Calculated results with some random noise added

[approximate hybrid DFT (HSE06)] m-HfO₂, complex formed by S at the O position and the O vacancy (SO–VO) (remark: a level of S_O–v_O may be missing): Eb (neutral pair from neutral constituents, energy released on pairing) = 0.33 eV
[approximate hybrid DFT (HSE06)] w-AlN, complex formed by Hf at the Al position and Li at the Al position (HfAl–LiAl): Eb ((Hf_{Al}-Li_{Al}) (q = +1) formed from Hf_{Al} (q = +1) + Li_{Al} (q = 0), energy released on pairing) = 0.83 eV
[approximate DFT (r2SCAN)] La2O3 [P-3m1], Mo migration by the interstitial mechanism, hexagonal, charge +6: migration barrier within the (0 0 1) plane = 1.56 eV
[approximate hybrid DFT (HSE06)] HfSiO4 [I41/amd], Si on Hf's site next to a vacancy of Hf: Eb (neutral pair from neutral constituents, energy released on pairing) = 2.22 eV
[approximate hybrid DFT (HSE06)] α-Al₂O₃, complex formed by C at the Al position and Zn at the Al position (CAl–ZnAl): triple donor level (3+/2+) below Ec = 7.64 eV
[approximate hybrid DFT (HSE06)] zinc-blende CdTe [F-43m], P on Te's site next to a vacancy of Cd (remark: the host may rearrange around P_Te–v_Cd(0); P_Te–v_Cd can rearrange into a lower defect): Eb (neutral pair from neutral constituents, energy released on pairing) = 0.64 eV
[approximate hybrid DFT (HSE06)] 4H-SiC, complex formed by B at the Si position and Ge at the Si position (BSi–GeSi): Eb ((B_{Si}-Ge_{Si}) (q = 0) formed from B_{Si} (q = 0) + Ge_{Si} (q = 0), energy released on pairing) = 0.12 eV
[approximate hybrid DFT (HSE06)] α-GaN, complex formed by F at the N position and F at the N position (FN–FN): transition level (2+/0) above Ev = 2.24 eV
[approximate DFT (r2SCAN)] SrTiO3 [I4/mcm], Ag migration by the interstitial mechanism, tetragonal, charge +2, unpaired electrons: 1: migration barrier for 3D diffusion = 1.49 eV
[approximate hybrid DFT (HSE06)] cubic GaAs, complex formed by B at the Ga position and Sn at the Ga position (BGa–SnGa): Eb ((B_{Ga}-Sn_{Ga}) (q = +1) formed from B_{Ga} (q = 0) + Sn_{Ga} (q = +1), energy released on pairing) = 0.1 eV
[approximate hybrid DFT (HSE06)] bixbyite In2O3 [Ia-3], Ge on In's site next to N on O's site: Eb ((Ge_{In}-N_{O}) (q = +3) formed from Ge_{In} (q = +1) + N_{O} (q = +2), energy released on pairing) = 0.89 eV
[approximate hybrid DFT (HSE06)] sinoite (Si₂N₂O), complex formed by the O vacancy and the O vacancy (VO–VO): acceptor level (0/-) above Ev = 4.91 eV